compound & functional & remark & result \\
\hline
InAs/Al0.6875Ga0.3125As0.625Sb0.375 heterostructure grown on InP(001) & ML-HSE06+SOC & this method failed a lab check & conduction band offset of Al0.6875Ga0.3125As0.625Sb0.375 with respect to InAs 1.14 eV \\
AlxGa1−xAs (x = 0.875)/Al0.1875Ga0.8125As0.75P0.25 heterostructure grown on InAs(110) & ML-HSE06+SOC & this method failed a lab check & conduction band offset of Al0.1875Ga0.8125As0.75P0.25 with respect to Al0.875Ga0.125As -0.49 eV \\
Zn0.5625Cd0.4375S0.5625Te0.4375/InxAl1−xAs (x = 0.0625) heterostructure grown on InP(001) & ML-HSE06+SOC & this method failed a lab check & conduction band offset of In0.0625Al0.9375As with respect to Zn0.5625Cd0.4375S0.5625Te0.4375 0.27 eV \\
GaAs/GaP1−xSbx (x = 0.25) heterostructure grown on Al0.6875Ga0.3125As(001) & ML-HSE06+SOC & this method failed a lab check & conduction band offset of GaP0.75Sb0.25 with respect to GaAs 0.25 eV \\